Neural-network predictions for known or invented materials (not calculations)

According to ML-r2SCAN with HSE06 band edges, a nitrogen substitutional on sulfur in tetragonal indium(III) sulfide (remark: further charges may be stable) has a (-/0) level relative to the valence band maximum of 0.50 eV.

According to ML-hybrid DFT (HSE06), RbNaEuNbO5 in P4/nmm has an ε_inf of 3.30.

According to an ML model of a learned potential, amorphous Al86Mg7Sb7 oxide has a mass per unit volume of 3.16 g cm⁻³.

At the ML-DFT (r2SCAN) level, La2CuSi5Rh4 in P-31m shows an estimated Eg of 0.00 eV.

At the ML-DFT (r2SCAN) level, HgZr(BO3)2 in R-3 shows a shear modulus of elasticity of 48.0 GPa.

At the ML-r2SCAN+rVV10 level, RbLiAl3F11 in P-1 shows a ΔEf of -3.76 eV per atom.

According to ML-DFT (r2SCAN), the (10-14) surface plane of Li4CaAs2 in R-3m (from the bulk band edges) has an ionization energy of 3.41 eV.

According to ML-DFT (r2SCAN), Ti5TaN8 in Pc has a ΔEf of -1.63 eV per atom.

According to ML-DFT (r2SCAN), the (10-10) surface plane of silicon carbide in P6cc has an ionization energy of 5.30 eV.

According to ML-DFT (r2SCAN), the (311) surface plane of calcium selenide in Fm-3m (from the bulk band edges) has an ionization energy of 4.93 eV.

According to ML-r2SCAN+rVV10, the Re(0001)–BaO-terminated BaZrO3(001) (cubic perovskite structure) interface (remark: this method failed a lab check) has an interfacial cleavage energy of 0.86 J/m^2.

At the ML-r2SCAN+rVV10 with HSE06 band edges level, single-layer antimonene supported on Re(10-10) (remark: this method failed a lab check) shows an n-type SBH of 0.99 eV.

At the ML-DFT (r2SCAN) level, Hf2Nb4In3C3 in C2/c shows a plasma frequency of 3.06 eV.

According to ML-hybrid DFT (HSE06), In2Ga5Bi3Te13 in P2_1/m has an estimated Eg of 0.90 eV.

At the ML-DFT (r2SCAN) level, Sc3Hf2Ge3 in P6_3/mcm shows a ΔEf of -0.83 eV per atom.

According to ML-r2SCAN with HSE06 band edges, the Ta5B6/GaN(0001) contact (remark: this method failed a lab check) has an n-type SBH of 1.22 eV.

According to ML-r2SCAN+rVV10, Li4YLu3Sc3P8 in I4/mmm has a shear modulus of elasticity of 66 GPa.

At the ML-DFT (r2SCAN) level, a-Zr0.44W0.38Si0.18O2.38 (remark: a learned potential made the glass) shows a static dielectric constant of 11.9.

At the ML model of a dielectric-dependent hybrid + SOC level, the junction between Pb0.5Sr0.5TiO3 and CaGeO3, (001) orientation, at the in-plane lattice constant of SrZrO3 (remark: this method failed a lab check) shows a ΔEv (first layer relative to the second layer) of 0.95 eV.

According to ML-DFT (r2SCAN), a dilute Mn impurity in fcc copper has a heat of solution ΔH_sol from the pure element of 0.16 eV.

According to ML-r2SCAN+U, the (11-20) surface of InF3 in R-3c (from the bulk band edges) has an ionization energy of 11.34 eV.

According to ML-r2SCAN+rVV10 with HSE06 band edges, the Al3Sc(111)–HfSiO4(101) (zircon structure) interface has an n-type SBH of 2.88 eV.

According to ML-DFT (r2SCAN), crystalline Ta3Lu on amorphous Al2O3 (remark: a learned potential made the glass; this method failed a lab check) has an effective work function of 3.67 eV.

At the ML-DFT (r2SCAN) level, LaPSe in Pnma (at 300 K) shows a phonon thermal conductivity of the isotopically pure crystal of 4.8 W/mK.

According to ML-hybrid DFT (HSE06), C13H10Br2N2O in Imma has an estimated Eg of 3.63 eV.

At the ML-r2SCAN+rVV10 with HSE06 band edges level, Cmc21 WP2(111) on I41/amd GdVO4(110) (remark: this method failed a lab check; 4f levels left out) shows an n-type SBH of 0.49 eV.

According to ML-r2SCAN with HSE06's shift, amorphous silicon zinc oxynitride (Zn/(Si+Zn) = 0.34, N/(N+O) = 0.44) (remark: a learned potential made the glass; this method failed a lab check) has an estimated optical gap E_opt from Tauc extrapolation of 4.05 eV.

According to ML-DFT (r2SCAN), a dilute Mo impurity in yttrium in P6_3/mmc has a heat of solution ΔH_sol from the pure element of 1.52 eV.

According to ML-DFT (r2SCAN), the (001) surface plane of ScRhSeSO2 in P2_12_12_1 has an ionization energy of 5.68 eV.

According to ML-DFT (r2SCAN), MgFe2Sb in Fm-3m has a bulk resistivity at room temperature of 45.9 μΩ cm.

According to ML-r2SCAN+rVV10 with HSE06 band edges, the Nb(110)–LiTaO3(10−10) (lithium niobate structure) interface has an n-type SBH of 0.84 eV.

According to ML-DFT (r2SCAN), the Na/diamond(110) contact has an interface energy of 4.43 J/m^2.